Properties predicted by machine learning for possibly hypothetical materials (not simulated directly).

Formula & Space group & Functional & ρ × λ (best axis) [×10⁻¹⁶ Ω m²] \\
\hline
Sn4Pd3CoBa2 & P-4m2 & ML-r2SCAN meta-GGA & 17.7 \\
Y2La2SeCl3 & P-6m2 & ML-r2SCAN meta-GGA & 26.8 \\
Pt7PdTiBa15 & Fmm2 & ML-r2SCAN meta-GGA & 50.5 \\
BiGaInScSr8 & C2/c & ML-r2SCAN meta-GGA & 63.7 \\
Ba8Ga3Au2 & C2/m & ML-r2SCAN meta-GGA & 41.7 \\
Ca6Si2F & P4/mmm & ML-r2SCAN meta-GGA & 39.7 \\
Y4AgPSe2 & P2/m & ML-r2SCAN meta-GGA & 20.5 \\
Y2FeNiC & P4/mmm & ML-r2SCAN meta-GGA & 14.2 \\
Sb4Co3Pd & P4/mmm & ML-r2SCAN meta-GGA & 12.5 \\
EuLaN2 & R-3m & ML-r2SCAN+rVV10 & 85 \\
GaFe6B2 & Immm & ML-r2SCAN meta-GGA & 15.7 \\
Pt2NiCd6Y5Sr & Imm2 & ML-r2SCAN meta-GGA & 12.8 \\